Estimates for ideal, clean interfaces

ML-estimated r2SCAN+rVV10 predicts that Fd-3m HfMo2(110) on Pm-3m FeCo(110) has a W_sep of 4.45 J/m^2.

ML-estimated r2SCAN+rVV10 gives the MoP(10-10)/BaF2(111) interface (remark: this method failed a lab check: work of separation) a W_sep of 0.44 J/m^2.

ML-estimated r2SCAN+rVV10 predicts that Im-3m Fe(110) on Fd-3m LaMg2(100) has a W_sep of 2.75 J/m^2.

ML-estimated r2SCAN+rVV10 gives the Ag2SiS3(10-1)/ScAl3C3(0001) interface a W_sep of 1.5 J/m^2.

ML-estimated r2SCAN+rVV10 gives I4/mmm Ca4P2O(001) on P42/mnm ZnF2(110) a W_sep of 1.1 J/m^2.

ML-estimated r2SCAN+rVV10 predicts that the HfB12(110)/rhombohedral Ga2O3(01-12) interface (remark: this method failed a lab check: work of separation) has a W_sep of 3.09 J/m^2.

ML-estimated r2SCAN+rVV10 predicts that Pnma ZrPtGe(001) on P4/mmm MnGa(001) has a W_sep of 3.73 J/m^2.

ML-estimated r2SCAN+rVV10 predicts that the Zr3Si(100)/TmAu(100) interface has a W_sep of 3.15 J/m^2.

ML-estimated r2SCAN+rVV10 gives P4/mmm FePt(100) on P-3m1 MgI2(0001) (remark: this method failed a lab check: work of separation) a W_sep of 0.46 J/m^2.

ML-estimated r2SCAN+rVV10 gives the Nb5Ge3(110)/BaPd(111) interface a W_sep of 2.19 J/m^2.

ML-estimated r2SCAN+rVV10 gives the Ni(111)/SrF2(110) interface (remark: this method failed a lab check: work of separation) a W_sep of 0.56 J/m^2.

ML-estimated r2SCAN+rVV10 gives the Nb3S4(10-10)/TmIn3(100) interface a W_sep of 1.73 J/m^2.